# Properties predicted by machine learning for materials that may not exist

[ML-r2SCAN meta-GGA] tetragonal Ti4Ge5In (space group P4/mmm): resistivity times mean free path along worst axis = 68 ×10⁻¹⁶ Ω m²
[ML-r2SCAN meta-GGA] Sr7Y21ErMg9 (space group C2/m): resistivity times mean free path along worst axis = 70 ×10⁻¹⁶ Ω m²
[ML-r2SCAN meta-GGA] SrPdAg (space group Imma): resistivity times mean free path along worst axis = 25 ×10⁻¹⁶ Ω m²
[ML-r2SCAN meta-GGA] orthorhombic V4AuAlN2 (space group Fmm2): resistivity times mean free path along worst axis = 52 ×10⁻¹⁶ Ω m²
[ML-r2SCAN meta-GGA] tetragonal TaGa4Pt15 (space group P4/mmm): resistivity times mean free path along worst axis = 33 ×10⁻¹⁶ Ω m²
[ML-r2SCAN meta-GGA] tetragonal Sr2La2Mg (space group I4/mmm): resistivity times mean free path along worst axis = 63 ×10⁻¹⁶ Ω m²
[ML-r2SCAN+rVV10] Y3Zn2Bi5 (space group Cmmm): resistivity times mean free path along worst axis = 71 ×10⁻¹⁶ Ω m²
[ML-r2SCAN meta-GGA] tetragonal Th2Ir (space group I4/mcm): resistivity times mean free path along worst axis = 15 ×10⁻¹⁶ Ω m²
[ML-r2SCAN meta-GGA] tetragonal NiPd6Ag (space group P4/mmm): resistivity times mean free path along worst axis = 10 ×10⁻¹⁶ Ω m²
[ML-r2SCAN meta-GGA] ScPd3Si2 (space group C2/m): resistivity times mean free path along worst axis = 31 ×10⁻¹⁶ Ω m²
[ML-r2SCAN meta-GGA] tetragonal CaBa2Sn (space group P4/mmm): resistivity times mean free path along worst axis = 136 ×10⁻¹⁶ Ω m²
[ML-r2SCAN meta-GGA] orthorhombic Ta4ZrB6 (space group Cmmm): resistivity times mean free path along worst axis = 23 ×10⁻¹⁶ Ω m²
[ML-r2SCAN meta-GGA] hexagonal Cu6ZnGe (space group P-6m2): resistivity times mean free path along worst axis = 11 ×10⁻¹⁶ Ω m²
[ML-r2SCAN meta-GGA] tetragonal Mn3V2Mo6Pt (space group P4mm): resistivity times mean free path along worst axis = 38 ×10⁻¹⁶ Ω m²
[ML-r2SCAN meta-GGA] ScZn3 (space group R-3m): resistivity times mean free path along worst axis = 15 ×10⁻¹⁶ Ω m²
[ML-r2SCAN meta-GGA] orthorhombic LaIrAuSb5 (space group Imm2): resistivity times mean free path along worst axis = 65 ×10⁻¹⁶ Ω m²
[ML-r2SCAN meta-GGA] monoclinic Sc4PTe2Se (space group P2/m): resistivity times mean free path along worst axis = 53 ×10⁻¹⁶ Ω m²
[ML-r2SCAN meta-GGA] HfVPt2 (space group P4/mmm): resistivity times mean free path along worst axis = 21 ×10⁻¹⁶ Ω m²
[ML-r2SCAN meta-GGA] Co2Pd3Rh (space group Pmmn): resistivity times mean free path along worst axis = 15 ×10⁻¹⁶ Ω m²
[ML-r2SCAN meta-GGA] orthorhombic Be5GaC2 (space group Immm): resistivity times mean free path along worst axis = 32 ×10⁻¹⁶ Ω m²
[ML-r2SCAN meta-GGA] orthorhombic NbRuAl2 (space group Pmmn): resistivity times mean free path along worst axis = 23 ×10⁻¹⁶ Ω m²
[ML-r2SCAN meta-GGA] hexagonal Sc4HC2SbO (space group P63mc): resistivity times mean free path along worst axis = 233 ×10⁻¹⁶ Ω m²
[ML-r2SCAN meta-GGA] orthorhombic HfFe2Rh (space group Cmcm): resistivity times mean free path along worst axis = 23 ×10⁻¹⁶ Ω m²
[ML-r2SCAN meta-GGA] orthorhombic HfTi2Ga (space group Cmcm): resistivity times mean free path along worst axis = 37 ×10⁻¹⁶ Ω m²
[ML-r2SCAN meta-GGA] orthorhombic LaCoPt (space group Imma): resistivity times mean free path along worst axis = 29 ×10⁻¹⁶ Ω m²
[ML-r2SCAN meta-GGA] FeAu5Sb (space group P4/mmm): resistivity times mean free path along worst axis = 20 ×10⁻¹⁶ Ω m²
[ML-r2SCAN meta-GGA] Zr2Ni2Ag (space group P4/mbm): resistivity times mean free path along worst axis = 16 ×10⁻¹⁶ Ω m²
[ML-r2SCAN meta-GGA] monoclinic Pd8Si2P (space group C2/m): resistivity times mean free path along worst axis = 22 ×10⁻¹⁶ Ω m²
[ML-r2SCAN meta-GGA] tetragonal MnGaAl (space group P42/mmc): resistivity times mean free path along worst axis = 22 ×10⁻¹⁶ Ω m²
[ML-r2SCAN meta-GGA] orthorhombic SrZnGa2Si (space group Imm2): resistivity times mean free path along worst axis = 56 ×10⁻¹⁶ Ω m²
[ML-r2SCAN meta-GGA] monoclinic MnRuSe4 (space group P21/c): resistivity times mean free path along worst axis = 112 ×10⁻¹⁶ Ω m²
[ML-r2SCAN meta-GGA] tetragonal Sr3HfMg3Sn2Pd12 (space group P4mm): resistivity times mean free path along worst axis = 34 ×10⁻¹⁶ Ω m²